Surrogate-model predictions

## tetragonal tin monoxide, Y dopant on a Sn site paired with a Mo dopant on a Sn site
estimated hybrid DFT (HSE06) results
E_bind (Mo_Sn^{0} + Y_Sn^{1+} -> (Mo_Sn-Y_Sn)^{1+}, energy released on pairing): 0.16 eV

## zinc-blende Si0.5Ge0.5, interstitial Na paired with an Ag dopant on a Ge site, an ordered alloy
ML-estimated hybrid DFT (HSE06) results
E_bind (neutral pair from neutral constituents, energy released on pairing): 1.33 eV

## diamond cubic silicon in Fd-3m, No. 227, interstitial Cu paired with substitutional Bi
ML-estimated hybrid DFT (HSE06) results
E_bind (Bi_Si^{1+} + Cu_i^{0} -> (Bi_Si-Cu_i)^{1+}, energy released on pairing): 0.02 eV

## beta-silicon nitride, P dopant on a N site paired with a Ge dopant on a Si site
ML-hybrid DFT (HSE06) results
E_bind (Ge_Si^{0} + P_N^{2+} -> (Ge_Si-P_N)^{2+}, energy released on pairing): 0.79 eV

## alpha-quartz SiO2 in P3221, vacancy of Si next to interstitial Be
ML-estimated hybrid DFT (HSE06) results
E_bind (neutral pair from neutral constituents, energy released on pairing): 7.1 eV

## baddeleyite-type hafnium oxide, interstitial Na paired with a Nb dopant on a Hf site
estimated hybrid DFT (HSE06) results
E_bind (Fermi level at the host's own trapped hole's level, energy released on pairing): -0.08 eV

## w-aluminum nitride, Mn dopant on an Al site paired with an I dopant on a N site
ML-predicted hybrid DFT (HSE06) results
E_bind (neutral pair from neutral constituents, energy released on pairing): 3.62 eV

## hexagonal gallium nitride, interstitial Ni paired with a Mg dopant on a Ga site
surrogate hybrid DFT (HSE06) results
E_bind (Mg_Ga^{1-} + Ni_i^{0} -> (Mg_Ga-Ni_i)^{1-}, energy released on pairing): 0.31 eV